A fitted model's guesses (not calculations)

Crystal & Symmetry & System & Functional & Result \\
\hline
Li$_{4}$Ga$_{14}$Cu$_{7}$SiP$_{7}$S$_{18}$ & No. 19 & - & ML-r2SCAN+rVV10 & shear modulus 39.1 GPa \\
RuAl(110)/1L ZrSe$_{3}$ junction & - & - & ML-r2SCAN+rVV10 & unrelaxed work of separation 2.38 J/m² \\
Al$_{2}$Ir$_{2}$O$_{7}$ & No. 227 & (331)-oriented surface & ML-PBEsol & surface energy 1.59 J/m² \\
tetragonal tungsten bronze Ba$_{3}$ZrNb$_{4}$O$_{15}$ & - & (112)-oriented surface, from the bulk band edges & ML-r2SCAN & ionization potential 6.06 eV \\